crystal; space group; theory; shear modulus μ [GPa]
Be3MnSe4; C2; ML-r2SCAN+rVV10; 38